# Predictions of a model fitted to DFT for materials that may not exist (not first-principles results)

According to ML-PBEsol, Ge3 Ta5 (space group P6_3/mcm, No. 193) has a D_calc of 14.1 g/cc.
At the ML-r2SCAN level, Ga1 Hf2 Mg18 Sn3 (space group I4/mmm, No. 139) shows a solar-weighted absorptance of an optically thick sample of 31.9 %.
According to ML-r²SCAN + SOC, NaAgPa2S6 (space group Ama2) has a valence-band spin-splitting energy of 3.17 meV.
At the ML-r²SCAN+U shifted to the HSE06 gap level, Ba2 Cd2 Cr1 O11 Tl1 (space group P1, No. 1) shows an ideal solar conversion efficiency of a 0.5 micron thick PV cell without phonon-assisted absorption of 12.1 %.
According to ML-r²SCAN+rVV10, Ca1 Ge6 La5 (space group C2/m, No. 12) has a K of 62 GPa.
At the ML-r2SCAN level, Al1 Ru2 Te1 (space group P-6m2, No. 187) shows a universal anisotropy factor AU of 1.08.
According to ML-r2SCAN, Ga5 Rh3 (space group P4/mmm, No. 123) has an ε2 at 1 eV excluding the intraband (Drude) term of 22.0.
According to ML-r2SCAN, Ag1 Al2 Co2 Mn2 Pt1 (space group P-4m2, No. 115) has a C66 of 45.6 GPa.